## orthorhombic Sc₂Co₃Si₃Mo₂ (Pmn2₁)
ML-DFT-r2SCAN results
permittivity at 633 nm (ε2): 26.5

## orthorhombic MgPtIn₂ (Cmcm)
ML-DFT-r2SCAN results
highest plasma frequency: 6.23 eV

## K3GdBr3Cl3 (P21)
ML-r2SCAN+rVV10 results
predicted least direct gap: 3.79 eV

## CaSe(100) contacted by tetragonal MoO₂(100)
ML-r2SCAN+rVV10 with HSE06 band edges results
remark: this method failed a lab check
hole barrier: 0.19 eV